Estimates, from a fitted model

# ML-estimated Debye temperature [kelvins]; ML-estimated bulk modulus [gigapascals]; ML-estimated shear modulus [GPa]
Si<sub>4</sub>Rh is 503 146 80
cubic K<sub>0.47</sub>Pr<sub>0.53</sub> [No. 229] is 122 10.1 4.6
Sc2Re3Si5 is 414 195 110
Sc<sub>2</sub>Al<sub>11</sub> is 530 85 51
Ta<sub>0.96</sub>Hf<sub>0.04</sub> is 260 199 70
Sm<sub>0.1</sub>Tb<sub>0.9</sub>Fe<sub>2</sub>Ge<sub>2</sub> is 341 101 51